{"compound": "tetragonal MgNi4B4(110) slab", "space_group": "P42/n, tetragonal", "method": "ML-r²SCAN", "work function Φ [eV]": 3.78}
{"compound": "orthorhombic BeMn2F6", "space_group": "Ccce, orthorhombic", "method": "ML-r2SCAN+U", "estimated band gap [eV]": 4.57}